crystal	theory	remark	Φm,eff [eV]
Ti3Ag on a-Al2O3	ML-r2SCAN meta-GGA	a learned potential made the glass; this method failed a lab check	3.77
Fe3Sn on a-Al2O3	ML-r2SCAN meta-GGA	a learned potential made the glass; this method failed a lab check	4.54
Mg3Al on a-Al2O3	ML-r2SCAN meta-GGA	a learned potential made the glass; this method failed a lab check	3.39
Pt3Ag on a-HfSiO4	ML-r2SCAN meta-GGA	a learned potential made the glass; this method failed a lab check	4.87
Mo3Hf on a-ZrO2	ML-r2SCAN meta-GGA	a learned potential made the glass; this method failed a lab check	3.90
crystalline Zr3Ru on a-Al2O3	ML-r2SCAN meta-GGA	a learned potential made the glass; this method failed a lab check	3.67
Be3Sn on amorphous ZrO2	ML-r2SCAN meta-GGA	a learned potential made the glass; this method failed a lab check	3.65
largely disordered BaMo on a-ZrO2, with 7 interfacial O atoms per nm²	ML-r2SCAN meta-GGA	a learned potential made the glass; this method failed a lab check	3.40
Ni3Mo on a-Al2O3, with 4.5 interfacial O atoms per nm²	ML-r2SCAN meta-GGA	a learned potential made the glass; this method failed a lab check	5.14
IrW on a-HfSiO4	ML-r2SCAN meta-GGA	a learned potential made the glass; this method failed a lab check	4.58
Al3Sn on a-HfO2	ML-r2SCAN meta-GGA	a learned potential made the glass; this method failed a lab check	3.52
crystalline NbAlN2 on a-SiO2	ML-r2SCAN meta-GGA	a learned potential made the glass; this method failed a lab check	3.97
W3Ta on a-HfO2, with 4.5 interfacial O atoms per nm²	ML-r2SCAN meta-GGA	a learned potential made the glass; this method failed a lab check	4.07
PtOs on a-SiO2	ML-r2SCAN meta-GGA	a learned potential made the glass; this method failed a lab check	4.89
Ta3Ru on a-ZrO2	ML-r2SCAN meta-GGA	a learned potential made the glass; this method failed a lab check	3.96
crystalline Hf3AlN4 on amorphous Al2O3	ML-r2SCAN meta-GGA	a learned potential made the glass; this method failed a lab check	4.51
Hf3Ti on amorphous Al2O3	ML-r2SCAN meta-GGA	a learned potential made the glass; this method failed a lab check	3.67
Pb3Pt on a-Al2O3, with 2 interfacial O atoms per nm²	ML-r2SCAN meta-GGA	a learned potential made the glass; this method failed a lab check	4.53
Au3Ni on a-SiO2	ML-r2SCAN meta-GGA	a learned potential made the glass; this method failed a lab check	4.77
Mo3Au on a-Al2O3, with 7 interfacial O atoms per nm²	ML-r2SCAN meta-GGA	a learned potential made the glass; this method failed a lab check	5.24
IrPd on a-HfO2, with 2 interfacial O atoms per nm²	ML-r2SCAN meta-GGA	a learned potential made the glass; this method failed a lab check	5.23
Zr3Nb on a-Al2O3, with 2 interfacial O atoms per nm²	ML-r2SCAN meta-GGA	a learned potential made the glass; this method failed a lab check	3.70
crystalline Ti3Nb on a-HfO2	ML-r2SCAN meta-GGA	a learned potential made the glass; this method failed a lab check	3.66
Sr3Sn on amorphous SiO2	ML-r2SCAN meta-GGA	a learned potential made the glass; this method failed a lab check	2.80